Estimates, from a fitted model

Columns: ML-estimated highest phonon frequency [wavenumbers]; ML-estimated melting temperature T_m [K]
BiAg3S3 = 306, 840
SiCo6O8 (P63mc) = 814, 1726
PtCsC2 = 2113, 1222
WBr4O = 731, 516
K0.8Cs0.2F (Fm-3m) = 210, 1071
Bi0.49Sb0.51 = 117, 689
As6Cl4O2 = 689, 477
Ho2P5 = 432, 1626
IrNiSm2O6 = 648, 1825
PrCo1.8As1.98P0.02 = 278, 1612
CaKCs2C6N6 = 2042, 552
K6Ta6Pt3N16 = 818, 1585
Li4Na9Te7H3O22 = 1178, 854
MgK4P2 = 406, 993
Nb4Pd3S14Se = 454, 1231
Re2Sr6ON6 = 871, 1699
InP0.9Sb0.1 = 324, 1186
Rh4Al2Sr3 = 312, 1325
RuRb2O3 (Fddd) = 699, 1149
K2NaSc0.98Cr0.02F6 = 524, 1240
GePt3 = 213, 1450
Er2Ge0.4Pt1.6O7 (Fd-3m) = 735, 1947
ONI = 1515, 321
PbBrCl = 204, 700